Surrogate-model predictions

ML-estimated HSE06 gives a nearest-neighbor pair of Y on the Hf site and Nb on the Si site in HfSiO4 [I41/amd] a binding energy for E_F pinned at mid-gap of 0.43 eV. estimated HSE06 gives a complex of the As_In substitutional defect and interstitial N at nearest-neighbour separation in zinc-blende InP [F-43m] (remark: shallow levels aren't counted) a ε(+1/0) referenced to the valence band edge of 1.1 eV. ML-estimated HSE06 gives O on C's site next to S on C's site in 3C-SiC (remark: shallow levels aren't counted) a +4/+2 transition level relative to the CBM (downward) of 1.53 eV. ML-predicted HSE06 gives substitutional Ga on the Al site directly beside Re substituting for Al in θ-Al2O3 [C2/m] (remark: shallow levels aren't counted) a transition level above valence band (0/-1) of 5.46 eV. ML-predicted HSE06 gives the C_Ge substitutional defect next to Mg occupying one Ge site in quartz-type GeO2 (remark: shallow levels aren't counted) a +2/+1 thermodynamic level (from VBM) of 0.61 eV. ML-estimated HSE06 gives substitutional Pd on the Si site paired with interstitial Si at nearest-neighbour distance in silicon a binding energy evaluated at the conduction band's bottom of 2.32 eV. estimated HSE06 gives a N_O substitution beside Be on the Al site in rhombohedral LaAlO3 an equilibrium binding energy at the conduction band's bottom of -0.26 eV. ML-estimated HSE06 predicts that a complex of a F atom occupying an O site and an extra, interstitial Cl atom in monoclinic ZrO2 has a neutral binding energy of 2.06 eV. ML-HSE06 predicts that sodium replacing a germanium atom paired with a H_i interstitial in germanium has a complex binding energy, Na_Ge(-1) + H_i(-1) → Na_Ge–H_i(-2) of 1.42 eV. ML-predicted HSE06 predicts that a nearest-neighbor pair of a Ni_i interstitial and a Ge atom occupying a Ga site in β-Ga2O3 (remark: shallow levels aren't counted) has a CBM-referenced depth of ε(+2/+1) of 1.41 eV. ML-estimated r2SCAN predicts that S migration by the interstitial mechanism in CdTe [F-43m] (zinc-blende, charge 0) has a hopping barrier for long-range diffusion of 0.55 eV. ML-estimated HSE06 gives interstitial Ti atoms carrying total charge +2 in cuprite Cu2O a migration barrier of 0.66 eV. surrogate HSE06 gives Mg on Hf's site next to interstitial K in monoclinic HfO2 [P21/c] a pair binding energy for a Fermi level at the host's own trapped hole's level of 0.19 eV. estimated HSE06 gives a N_B substitution beside Mo at a B site in hexagonal BN (remark: shallow levels aren't counted) a thermodynamic charge transition level (-1/-2) from the valence band of 5.36 eV. surrogate HSE06 gives the Cu_i defect immediately neighbouring Fe at a site normally held by Ga in zinc-blende GaAs a binding energy of the pair in charge state 0 of 0.63 eV. ML-estimated HSE06 gives the nearest-neighbour configuration of C on the Si sublattice and the Fe_i defect in zinc-blende SiGe (an ordered alloy) a binding energy (positive if they attract) (C_Si(0) + Fe_i(0) → C_Si–Fe_i(0)) of 0.07 eV.